Surrogate-model predictions

Calculations on chromium migration by the interstitial mechanism in TiO2 [P42/mnm] (rutile, charge +2) with ML-estimated HSE06 yield a migration enthalpy of 1.6 eV.
Calculations on Zn on the Si site beside substitutional P on the Si sublattice in α-quartz SiO2 with ML-predicted HSE06 (remark: shallow levels aren't counted) yield a thermodynamic charge transition level (+1/0) from the valence band of 0.86 eV.